Estimates, from a fitted model

# ML-estimated melting point [K]
Cd1 Cs3 F5 = 991
P7Ru3 = 1702
Be1 Fe1 = 1819
Zr2Pt7 (C2/m) = 2306
Ge1 In2 Se6 Sr1 = 1134
MnSiZn = 1227
Be22 Ta1 = 1887
Dy1 Os1 = 2210
Fe4 Mg1 V1 = 1423
Ge1 La3 Li1 S7 = 1569
I6 Rb3 Sm1 = 895
O12 Tl6 W1 = 1245
I3 La1 O12 = 817
NaInF4 = 1100
Nd1 Zr2 = 1521
aluminium monoselenide = 1375